IrSi3 in Im-3
functional: ML-r2SCAN
predicted energy band gap: 0.00 eV

Y2C on GaAs(001)
functional: ML-r²SCAN with HSE06 band edges
remark: this method failed a lab check
electron injection barrier: 0.19 eV

As in the Cu matrix (T = 700 K)
functional: ML-r2SCAN
grain-boundary segregation free energy ΔG_seg: -0.59 eV

K3SnTe3(011) slab in No. 14
functional: ML-r²SCAN+rVV10
E_surf: 0.28 J/m2

potassium selenide(110) slab in No. 225
functional: ML-r2SCAN
E_surf: 0.27 J/m2

RbFe2Te3 in No. 161, at 300 K
functional: ML-r2SCAN
lattice thermal conductivity κ_pure of isotopically pure material: 0.45 W m-1 K-1

SrCa5Ba2O8 in No. 65, carriers: electrons
functional: ML-HSE06 with spin-orbit coupling where it matters, over all directions
electron band mass: 0.59 m0

CuIn3Se5 in No. 1
functional: ML-r2SCAN
remark: without LO-TO splitting
highest optical phonon frequency at Γ: 227 cm⁻¹

R3m NiS(02-21) on Fm-3m SrO(100)
functional: ML-r²SCAN+rVV10
remark: this method failed a lab check
interface separation energy: 0.76 J/m2

KCl5 in No. 216
functional: ML-r²SCAN+rVV10
electron band mass: 1.09 m0

glassy Hf–Sc–Al–O–N (32.8 at.% Hf, 5.5 at.% Sc, 1.2 at.% Al, 30.3 at.% O and 30.3 at.% N)
functional: ML-r²SCAN+rVV10
remark: a learned potential made the glass
E_form: -2.70 eV atom⁻¹

In0.25Al0.125Ga0.625As/GaAs interface grown on GaAs(001)
functional: ML-HSE06 with spin–orbit coupling
remark: this method failed a lab check
CBO (GaAs relative to In0.25Al0.125Ga0.625As): 0.11 eV

Ba2CuO3 in Immm, (101) surface, from the bulk band edges
functional: ML-HSE06
ionisation energy: 2.73 eV

Ba2CaO3 in No. 200
functional: ML-r2SCAN
remark: without LO-TO splitting
highest optical phonon frequency at Γ: 450 cm⁻¹

V12MoSn3 in No. 44
functional: ML-r2SCAN
shear modulus: 64 GPa

gadolinium tantalate in No. 52
functional: ML-DD-RSH-CAM with spin-orbit coupling
predicted energy band gap: 6.74 eV

W in the Al matrix (T = 900 K)
functional: ML-r2SCAN
grain-boundary segregation free energy ΔG_seg: -0.34 eV

Nb3Al on amorphous HfO2
functional: ML-r2SCAN
remark: a learned potential made the glass
ideal work of separation with unrelaxed surfaces: 2.47 J/m2

V3B2/AlGaAs2(110)
functional: ML-r2SCAN
interface energy: 1.60 J/m2

LaGa0.75Sc0.25O3/SrSnO3 interface grown on KTaO3(001)
functional: an ML model of a dielectric-dependent hybrid with spin–orbit coupling
remark: this method failed a lab check
CBO (SrSnO3 relative to LaGa0.75Sc0.25O3): -2.55 eV

VPd2/AlAs(001)
functional: ML-r2SCAN
interface energy: 0.35 J/m2

Y5Ag3(11-20) slab in No. 193
functional: ML-r2SCAN
work function: 3.30 eV

glassy PTeS (atomic ratio P:Te:S = 22:43:35)
functional: ML-r²SCAN+rVV10
remark: a learned potential made the glass
E_form: 0.02 eV atom⁻¹

P6/mmm ScB2(10-11) on I-42d CuGaS2(103), lattice match 2
functional: ML-r²SCAN+rVV10
remark: this method failed a lab check
interface separation energy: 2.07 J/m2

La2PdAg3 in No. 25
functional: ML-r²SCAN, quasi-harmonic to first order
r²SCAN orientation-averaged coefficient of linear thermal expansion at room temperature: 13.9 ppm/°C

PdTe2/1L-phosphorene
functional: ML-r²SCAN+rVV10 with HSE06 band edges
remark: this method failed a lab check
electron injection barrier: 0.79 eV

PaGeO4F in No. 12
functional: ML-r2SCAN
Tr(κ_L)/3 of the isotopically pure material at room temperature (BTE, r2SCAN functional): 4.3 W m-1 K-1

a-SiO2–HfSc interface
functional: ML-r2SCAN
remark: a learned potential made the glass; this method failed a lab check
EWF: 3.39 eV

Sr2HfS4 in No. 61
functional: ML-r2SCAN
electronic contribution to the dielectric constant: 5.71

CoBi2(111) slab in No. 63
functional: ML-r2SCAN
E_surf: 0.37 J/m2

CaSeO4 in Cmcm, (001) surface, from the bulk band edges
functional: ML-r2SCAN
ionisation energy: 7.58 eV

glassy Sn–Ga–Zn–O (19.9 at.% Sn, 13.2 at.% Ga, 3.7 at.% Zn and 63.2 at.% O)
functional: ML-r²SCAN with HSE06's shift
remark: a learned potential made the glass; this method failed a lab check
predicted optical band gap E_g from the Tauc plot: 2.43 eV